Every entry in this file is a machine-learned estimate of what the listed functional would return, not a calculated or measured result. Some random noise has been added.

The ML-predicted r2SCAN+rVV10 result for the relaxed work of separation (cost per unit area of detaching the film, with the impurity on the more favourable face) of a layer of Be(0001) on a substrate of KBr(110) (rock salt structure) with an amount of Cl equivalent to 1/3 ML sandwiched between them (remark: this method failed a lab check: a work of adhesion's change between two substrates) is 0.4 J/m².
The value we adopt for the ML-predicted HSE06 defect-pair binding energy (all species neutral, positive for attraction) of the nearest-neighbour pair of a single C interstitial and substitutional Nb on the Sc site in bixbyite Sc2O3 is 3.9 eV.
For reference, the ML-predicted HSE06 neutral binding energy (referenced to the two isolated neutral defects, positive if pairing is favoured) for one Cl atom in an interstitial position and an interstitial Zn atom on neighbouring sites in ZnSe (F-43m) is 2.7 eV.
Estimated pair binding energy (neutral charge states, negative if unbound) for the nearest-neighbour configuration of a single Cl interstitial and one Mn atom in an interstitial position in α-Al2O3 (ML-predicted HSE06): 5.5 eV.
In the ML-predicted r2SCAN description of an interstitial Zr atom at the boundary between SiGe(001) and a film of YCu2 (remark: an idealized interface), the solute segregation energy (energy with the dopant at its preferred interface site less that with it in the semiconductor) is -2.4 eV.
For a system consisting of Zn(0001) deposited over 5.2 F atoms per square nanometre on AlF3(01-12) (rhombohedral trifluoride structure) (remark: not checked against measurements), the ML-predicted r2SCAN relaxed film-substrate work of separation is 1.1 J/m².
ML-predicted HSE06 | one Pd atom in an interstitial position in the first coordination shell of Sr on a host lattice site in Ge (Fd-3m) | pair dissociation energy (energy needed to split the neutral pair into isolated neutral defects) | 2.3 eV
With exchange and correlation described by ML-predicted HSE06, the defect-pair binding energy (all species neutral, positive for attraction) for B occupying one Si site directly beside the Ag_Si substitutional defect in SiGe, ordered as zinc blende (the real alloy is random) is about 0.9 eV.
For TaN on Si(111) with a substitutional In atom at the interface (remark: an idealized interface), we find the ML-predicted r2SCAN segregation energy (dopant energy at the best interface site minus that inside the semiconductor) to be -1.63 eV.
What does ML-predicted r2SCAN give for the best-site segregation energy (interface minus semiconductor interior) of the Se-on-Ge substitution at the buried interface of Ni2Ge-covered Ge(110) (remark: an idealized interface)? -2.24 eV.
The relaxed work of adhesion obtained with ML-predicted r2SCAN for a layer of Au(111) on a substrate of orthorhombic perovskite-type LaGaO3(010) with S at 0.94 monolayer coverage sandwiched between them (remark: not checked against measurements) is 0.0 J/m².
If you need the relaxed interfacial work of separation for Bi(0001) bonded to Al-ended V2AlC(0001) (211 MAX structure) with S at 11.3 atoms per nm² in between (remark: this method has passed no lab check, and failed one on pairs that react), ML-predicted r2SCAN+rVV10 gives 0.75 J/m².
